Estimates, from a fitted model

ML-estimated band gap [eV]
Nb0.05Sb1.95O3 2.98
double perovskite Ca2ZnTeO6 4.24
AgHgAs0.95Sb0.05S3 1.94
MgCeAgS3 2.14
LaV3Fe3P3O21 2.18
KGaGe3Se8 2.27
Ga0.878In0.122As0.05Sb0.95 0.59
tetragonal CuBiSb0.2Te0.8O [P4/nmm, tetragonal] 0.38
Rb0.1Cs0.9PbI3 1.85
Hg3AsS4F0.75Cl0.25 2.38
PrLu3Se6 1.52
triclinic Ir0.94Rh0.06H9I3N3 [P-1, triclinic] 1.84
MgCu1.98Li0.02SiS4 3.26
Lu2SO6 7.06
Ru3Bi4O12 0.20
SbCl2O 3.32